Predictions of a model fitted to DFT for possibly hypothetical materials (not first-principles results).

ML-r²SCAN+rVV10 predicts that amorphous Ca76Fe24 oxide (remark: a learned potential made the glass) has a Young's modulus of 73 GPa.